Task: estimate the ML-DFT-r2SCAN result for Na2PdC2 [R3m, No. 160].
Answer: electronic part of the relative permittivity at the r²SCAN level 6.51

Task: estimate the ML-DFT-HSE06 result for Na4YNbO6 [C2, No. 5].
Answer: ion-clamped dielectric constant 3.26